Estimated by a model fitted to DFT

Task: estimate the ML-estimated HSE result for the complex formed by a palladium substitutional on carbon and an aluminum substitutional on carbon in 3C-carborundum (F-43m).
Answer: Eb for Al(C)^1+ + Pd(C)^2+ → (Al(C)–Pd(C))^3+ (> 0 is attractive) 0.47 eV

Task: estimate the ML-predicted HSE result for the complex formed by a magnesium substitutional on hafnium and an arsenic substitutional on oxygen in m-hafnium(IV) oxide.
Answer: Eb for As(O)^5+ + Mg(Hf)^0 → (As(O)–Mg(Hf))^5+ (> 0 is attractive) 3.96 eV

Task: estimate the ML-HSE result for the complex formed by a phosphorus substitutional on oxygen and an iron substitutional on aluminum in θ-aluminum(III) oxide.
Answer: Eb for Fe(Al)^1+ + P(O)^3+ → (Fe(Al)–P(O))^4+ (> 0 is attractive) 0.9 eV

Task: estimate the ML-HSE result for Fe on Al's site next to Ga on Al's site in wurtzite AlN (P63mc).
Answer: Eb for Fe(Al)^1- + Ga(Al)^0 → (Fe(Al)–Ga(Al))^1- (> 0 is attractive) -0.01 eV

Task: estimate the estimated HSE result for the complex formed by an interstitial beryllium atom and a gallium-site vacancy in alpha-gallium mononitride.
Answer: Eb for V(Ga)^0 + Be(i)^2+ → (V(Ga)–Be(i))^2+ (> 0 is attractive) 2.1 eV

Q: What does surrogate HSE give for the complex formed by an interstitial hydrogen atom and an interstitial copper atom in β-gallium sesquioxide (C2/m)?
A: The Eb for Fermi level at the host's own trapped hole's level (> 0 is attractive) is -0.62 eV.

Q: What does surrogate HSE give for the complex formed by an oxygen interstitial and a hafnium interstitial in hafnium zirconate (Pc) (an ordered alloy)?
A: The Eb for Hf(i)^2- + O(i)^2- → (Hf(i)–O(i))^4- (> 0 is attractive) is 0.28 eV.

Q: What does surrogate HSE give for the complex formed by an interstitial iron atom and selenium on a lattice site in diamond cubic elemental silicon (Fd-3m)?
A: The Eb for Se(Si)^0 + Fe(i)^0 → (Se(Si)–Fe(i))^0 (> 0 is attractive) is 0.57 eV.